FeB₄O₇ [P2₁/m], (101̄) facet by ML-r2SCAN+U => predicted energy gap at the surface 2.96 eV
MgNiO2 [I-42d], (101) surface by ML-r²SCAN => predicted energy gap at the surface 1.68 eV
Sr2ZnGe2O7 [P-421m], (100) surface by ML-r²SCAN => predicted energy gap at the surface 3.03 eV
TaMoO4 [Cmmm], (110) surface by ML-r²SCAN => predicted energy gap at the surface 1.08 eV
RaCu₂O₂ [I4₁/amd], (101) facet by ML-r²SCAN => predicted energy gap at the surface 1.26 eV
AgAlS2 [Pna21], (010) surface by ML-r²SCAN => predicted energy gap at the surface 2.52 eV
NaY₂CuTe₄ [Cmcm], (100) facet by ML-r²SCAN => predicted energy gap at the surface 0.63 eV
Zn₃Ni₄(SO₄)₆ [R3m], (112̄0) facet by ML-r2SCAN+U => predicted energy gap at the surface 2.39 eV
MgGeTeO₆ [P4₂nm], (110) facet by ML-r2SCAN+U => predicted energy gap at the surface 0.82 eV
In₂WN₄ [Fd3̄m], (211) facet by ML-r²SCAN => predicted energy gap at the surface 0.24 eV
OSi₂ [Pa3̄], (111) facet by ML-r²SCAN => predicted energy gap at the surface 0.50 eV
cubic KY₃F₁₀, (111) facet by ML-r²SCAN => predicted energy gap at the surface 7.33 eV
barium cyanate (BaC₂O₂N₂) [R3c], (112̄0) facet by ML-r²SCAN => predicted energy gap at the surface 4.28 eV
Ca2InN2F [Pnma], (001) surface by ML-r²SCAN => predicted energy gap at the surface 1.28 eV
Ag2HgSiTe3S [P21], (201) surface by ML-r2SCAN+rVV10 => predicted energy gap at the surface 0.62 eV
Ba2FeAsO6 [Fm-3m], (100) surface by ML-r2SCAN+U => predicted energy gap at the surface 1.57 eV